These calculated values have been blurred a little, so none is exact

Formula	Space group	System	Functional	Remark	Result
anatase TiO2	-	Ga substituting Ti and migrating via a Ti vacancy with charge -5	approximate r2SCAN	The guest and the vacancy have formal charges of one sign, so they may repel, and be kept together only by the definition	hopping barrier for long-range diffusion (along [0 1 0]) 2.23 eV
Y2O3	Ia-3	Y-site Ti with an adjacent Y vacancy, q = -2, bixbyite	approximate HSE06	-	migration barrier (in all three dimensions) 2.29 eV
ZnO	-	interstitial C carrying total charge +4, wurtzite	approximate r2SCAN	-	migration energy (within the (0 0 1) plane) 1.38 eV
SiC	P63mc	Ga migration by the vacancy mechanism, 4H, on Si's site, paired with a vacancy of Si, charge -2, unpaired electrons: 3	approximate HSE06	The lowest form has the vacancy as far from the guest as the definition allows, so they may repel, and be kept together only by the definition; At the lowest form or the saddle a carrier is only weakly bound, and spreads over much of the supercell; If the spin changes on the way, to 1 unpaired electrons, the barrier in r2SCAN could be as low as 3.64 eV; If the spin changes on the way, to 1 unpaired electrons, the barrier in HSE06 could be as low as 3.52 eV	rate-limiting migration barrier (within the (0 0 1) plane) 3.4 eV
ZrSiO4	I41/amd	interstitial Mn in the +3 charge state, zircon-type, unpaired electrons: 4	approximate HSE06	-	migration enthalpy (along [0 0 1]) 1.06 eV
WSe2	-	interstitially diffusing Mo carrying total charge +1, bulk 2H, unpaired electrons: 5	approximate r2SCAN	-	kinetic barrier to long-range diffusion (within the (0 0 1) plane) 0.81 eV
ZnSe	F-43m	+2 state of S_Se bound to a nearest-neighbour Se vacancy, zinc-blende	approximate r2SCAN	-	kinetic barrier to long-range diffusion (in all three dimensions) 1.56 eV
zinc-blende GaP	-	B interstitial in the -1 charge state	approximate r2SCAN	-	migration energy (in all three dimensions) 0.98 eV